Surrogate-model predictions

ML-r²SCAN predicts that BaIn7 (space group Pmmn) has an estimated E_gap of 0.00 eV. ML-r2SCAN+rVV10 predicts that a (102̄) slab of Sc₃Ga₅SO₁₅ (space group P2/m) has an ionisation energy of 7.25 eV. ML-r2SCAN+rVV10 with HSE06 band edges gives an interstitial hydrogen atom in InAlAs₂ (space group R3m) (in the growth that favours it most) (remark: further charges may be stable) a defect formation energy at mid-gap of 1.85 eV. ML-r2SCAN+U+rVV10 predicts that HgMnCl₄ (space group R3̄m) has a ΔH_f of -1.20 eV per atom. ML-r2SCAN, quasi-harmonic to first order gives TiAl₂ (space group I4mm) an average linear CTE at 300 K (r2SCAN) of 10.0 ×10⁻⁶ K⁻¹. ML-r2SCAN, quasi-harmonic to first order predicts that ScPtIn₂ (space group Cmcm) has an average linear CTE at 300 K (r2SCAN) of 12.8 ×10⁻⁶ K⁻¹. ML-r²SCAN gives the (14-50) surface of La6O8Se (space group R-3) (from the bulk band edges) an ionisation energy of 4.47 eV. ML-r2SCAN+rVV10 gives Ir(001) on MoN-ended MoN(11−20) (δ-MoN structure) (remark: this method failed a lab check) a W_sep of 4.68 J m-2. ML-r2SCAN+rVV10 gives RuPb₆O₈ (space group F4̄3m) a B_0 of 35.6 GPa. an ML model of the study of adsorption in HSE06+D4 (starting from r2SCAN+rVV10's structures) gives the (010) surface of CuP2O6 (space group P2/c) a hydrogen adsorption energy E_ads at the HSE06-D4 level of -0.29 eV. ML-r2SCAN+rVV10 predicts that amorphous Sn39Si35Zn16Ga10 oxide (remark: a learned potential made the glass) has an E_form of -2.16 eV per atom. ML-HSE predicts that Hf₁₅Cd₆GeTe₂O₄₂ (space group C2) has an estimated E_gap of 3.81 eV. ML-HSE predicts that KBe₂MoF₈ (space group R3̄) has an estimated E_gap of 4.82 eV. ML-r²SCAN gives Ca2AuSn (space group Fm-3m) a Drude plasma frequency of 5.24 eV. ML-r2SCAN+rVV10 with HSE06 band edges predicts that cubic GaN(110) contacted by cubic NbN(100) (remark: this method failed a lab check) has a Schottky barrier height for electrons of 0.82 eV. ML-r²SCAN predicts that Ag₂Zn₃Ga (space group R3̄) has a rigidity modulus of 29.1 GPa.